Machine-learning estimates, not calculations

{"formula": "Sr (0001) on a MgTi₂O₅ (001) substrate", "xc": "ML-r²SCAN+rVV10", "remark": "this method failed a lab check: work of separation", "work of separation [J/m²]": 1.7}
{"formula": "P3121 IrGe4(0001) on P21/c MoO2(010)", "xc": "ML-r²SCAN+rVV10", "work of separation [J/m²]": 1.2}
{"formula": "P63/mmc Hf(0001) on Pm-3m VIr3(100)", "xc": "ML-r²SCAN+rVV10", "work of separation [J/m²]": 6.4}
{"formula": "ErMg (111) on a ScB₁₂ (111) substrate", "xc": "ML-r²SCAN+rVV10", "work of separation [J/m²]": 4.8}
{"formula": "CaSO₄ (001) on an AlN (101̄0) substrate", "xc": "ML-r²SCAN+rVV10", "work of separation [J/m²]": 0.8}
{"formula": "Ga₂Te₅ (100) on a ZnSe (111)B substrate", "xc": "ML-r²SCAN+rVV10", "work of separation [J/m²]": 0.5}
{"formula": "BAs (100) on a LuN (100) substrate", "xc": "ML-r²SCAN+rVV10", "work of separation [J/m²]": 2.6}
{"formula": "Ag₂GeO₃ (001) on a BaSe (100) substrate", "xc": "ML-r²SCAN+rVV10", "work of separation [J/m²]": 1.1}
{"formula": "MnSb (101̄0) on an AgInS₂ (110) substrate", "xc": "ML-r²SCAN+rVV10", "remark": "this method failed a lab check: work of separation", "work of separation [J/m²]": 1.2}
{"formula": "Nb (110)/Ta₃N₅ (110)", "xc": "ML-r²SCAN+rVV10", "remark": "this method failed its lab check", "work of separation [J/m²]": 3}
{"formula": "V₂GaC (0001) on a RbNdS₂ (101̄4) substrate", "xc": "ML-r²SCAN+rVV10", "remark": "this method failed a lab check: work of separation", "work of separation [J/m²]": 1.5}
{"formula": "ErMg (100) on a LaGaO₃ (001) substrate", "xc": "ML-r²SCAN+rVV10", "remark": "this method failed a lab check: work of separation", "work of separation [J/m²]": 2.6}
{"formula": "LaRu₂ (100) on a BiO₂ (100) substrate", "xc": "ML-r²SCAN+rVV10", "remark": "this method failed a lab check: work of separation", "work of separation [J/m²]": 4.9}
{"formula": "HfRu (111) on an AlP (111)A substrate", "xc": "ML-r²SCAN+rVV10", "remark": "this method failed a lab check: work of separation", "work of separation [J/m²]": 3.6}
{"formula": "VRh₃ (100) on a cubic CdS (100) substrate", "xc": "ML-r²SCAN+rVV10", "remark": "this method failed a lab check: work of separation", "work of separation [J/m²]": 2.9}
{"formula": "TaIr₃ (100) on a RbF (100) substrate", "xc": "ML-r²SCAN+rVV10", "remark": "this method failed a lab check: work of separation", "work of separation [J/m²]": 1.1}